Properties predicted by machine learning for materials that may not exist (not calculations):

## MoRu2Ge [P4/mmm, No. 123], (112) surface
ML-DFT-r2SCAN results
E_vac − E_F: 4.49 eV

## Sn12Au4Sc [Im-3, No. 204]
ML-DFT-r2SCAN results
estimated energy band gap: 0.00 eV